ML-r2SCAN+U predicts that Re2(SO4)3 (space group P-1, no. 2) has a m_e* of 10.2 m₀.
ML-r²SCAN predicts that ZnAl6GeP8 (space group Pmn2_1, no. 31) has a m_e* of 0.46 m₀.